Estimates from a network trained on simulations for possibly hypothetical materials (not first-principles results)

Task: estimate the ML-HSE06 result for Ba$_3$GeO$_{15}$Ta$_4$ (space group P4/mbm, No. 127).
Answer: estimated bandgap 4.03 eV